At the ML model of a dielectric-dependent hybrid + spin-orbit coupling level, the junction between SrxPb1−xHfO3 (x = 0.5) and KNbO3, pseudomorphic on PbHf0.25Sn0.75O3(001) (remark: this method failed a lab check) shows a valence band discontinuity ΔE_v (positive if higher in Sr0.5Pb0.5HfO3) of 0.5 eV.